Estimates from a network trained on simulations (not simulated directly).

[ML-r2SCAN] SrAl2As2 [P6_3/mmc]: κ_L (avg., isotopically pure, 300 K, r2SCAN-BTE) = 11.7 W/(m·K)
[ML-HSE06] Ca6HfO8 [Fm-3m], indium atom occupying an oxygen lattice site (remark: further charges may be stable): (0/-) acceptor level above the valence band = 4.42 eV